# Values estimated by a neural network for possibly hypothetical materials

| compound | symmetry | functional | refractive index at 589 nm |
|---|---|---|---|
| orthorhombic ordered Hg0.5Mg0.5F2 | Cmc2_1, orthorhombic | ML-r2SCAN shifted to the HSE06 gap | 1.59 |
| CsK16Rb3Cl20 | I4/m | ML-r2SCAN+rVV10 shifted to the HSE06 gap | 1.57 |
| orthorhombic Cs2KYSb2 | Cmm2, orthorhombic | ML-r2SCAN+rVV10 shifted to the HSE06 gap | 3.02 |
| monoclinic MnGeAu4C8N8 | C2/c, monoclinic | ML-r2SCAN shifted to the HSE06 gap | 2.01 |
| BaCaMnS3 | Cmcm | ML-r2SCAN+rVV10 shifted to the HSE06 gap | 2.31 |
| PuH2I2 | R-3m | ML-r2SCAN+rVV10 shifted to the HSE06 gap | 2.67 |
| CaFeO2 | R-3m | ML-r2SCAN+U shifted to the HSE06 gap | 2.09 |
| triclinic C8H20BiCuI5N | P-1, triclinic | ML-r2SCAN shifted to the HSE06 gap + SOC | 2.29 |